Neural-network predictions for known or invented materials.

With ML-r2SCAN+rVV10, we obtain for V(110) on PtCoO2(01−12) (delafossite structure) (remark: this method failed a lab check) an adhesion energy W_ad (capped at twice the metal's surface energy) of 4.48 J/m^2. Calculations on an Au(111) coating on ReO3(110) with ML-r2SCAN+rVV10 (remark: this method failed a lab check) yield an adhesion energy W_ad (capped at twice the metal's surface energy) of 0.460 J/m^2. Calculations on a CuPd(110) coating on ScB2(10−11) with ML-r2SCAN+rVV10 (remark: this method failed a lab check) yield an adhesion energy W_ad (capped at twice the metal's surface energy) of 3.53 J/m^2. With ML-r2SCAN+rVV10, we obtain for a Mg(0001) coating on LiTaO3(10−10) (remark: this method failed a lab check) an adhesion energy W_ad (capped at twice the metal's surface energy) of 0.91 J/m^2. Calculations on an AgMg(110) coating on O-terminated PtCoO2(0001) with ML-r2SCAN+rVV10 (remark: this method failed a lab check) yield an adhesion energy W_ad (capped at twice the metal's surface energy) of 2.23 J/m^2. Calculations on a Ru(0001) coating on W-terminated W2B(001) with ML-r2SCAN+rVV10 (remark: this method failed a lab check) yield an adhesion energy W_ad (capped at twice the metal's surface energy) of 6.3 J/m^2. Calculations on Al(001) on Sn-ended Zr2SnC(0001) (211 MAX structure) with ML-r2SCAN+rVV10 (remark: this method failed a lab check) yield an adhesion energy W_ad (capped at twice the metal's surface energy) of 1.94 J/m^2. Calculations on an AgMg(110) coating on Zr-terminated CaZrO3(010) with ML-r2SCAN+rVV10 (remark: this method failed a lab check) yield an adhesion energy W_ad (capped at twice the metal's surface energy) of 1.18 J/m^2. Calculations on Ca(111) on YF3(001) (β-YF3 structure) with ML-r2SCAN+rVV10 (remark: this method failed a lab check) yield an adhesion energy W_ad (capped at twice the metal's surface energy) of 0.81 J/m^2. Calculations on Au(001) on Ca-ended CaTiO3(010) (orthorhombic perovskite structure) with ML-r2SCAN+rVV10 (remark: this method failed a lab check) yield an adhesion energy W_ad (capped at twice the metal's surface energy) of 0.84 J/m^2. With ML-r2SCAN+rVV10, we obtain for a TiN(001) coating on Sr-terminated SrVO3(001) (remark: this method failed a lab check) an adhesion energy W_ad (capped at twice the metal's surface energy) of 0.91 J/m^2. Calculations on a Ti(0001) coating on Ta2O5(111) with ML-r2SCAN+rVV10 (remark: this method failed a lab check) yield an adhesion energy W_ad (capped at twice the metal's surface energy) of 3.21 J/m^2. Calculations on a Pt(001) coating on rutile-type SiO2(110) with ML-r2SCAN+rVV10 (remark: this method failed a lab check) yield an adhesion energy W_ad (capped at twice the metal's surface energy) of 1.03 J/m^2. Calculations on a K(110) coating on Nb2C(0001) with ML-r2SCAN+rVV10 (remark: this method failed a lab check) yield an adhesion energy W_ad (capped at twice the metal's surface energy) of 0.265 J/m^2. With ML-r2SCAN+rVV10, we obtain for a Pb(001) coating on KCl(110) (remark: this method failed a lab check) an adhesion energy W_ad (capped at twice the metal's surface energy) of 0.247 J/m^2. With ML-r2SCAN+rVV10, we obtain for an Os(0001) coating on Nb-terminated NbB2(0001) (remark: this method failed a lab check) an adhesion energy W_ad (capped at twice the metal's surface energy) of 6.3 J/m^2.